Compound, Symmetry, Theory, ion-clamped dielectric constant (r²SCAN)
NaLi2InTeO6, C2/c, ML-r²SCAN, 3.24